Neural-network predictions for real and hypothetical materials (not first-principles results)

Rb2Na3In3Sn3Se12S2 (Pc) | ML-r²SCAN and r²SCAN+rVV10 | ε(0) 9.7
CaMn on amorphous Al2O3 | ML-r2SCAN (remark: a learned potential made the glass) | unrelaxed W_sep 2.49 J/m2
La7SbSe5 (Fmm2) | ML-r2SCAN | estimated band gap E_g 0.00 eV
amorphous Ge26S20Ga9Se45 | ML-r2SCAN (remark: a learned potential made the glass) | static dielectric constant ε_0 10.0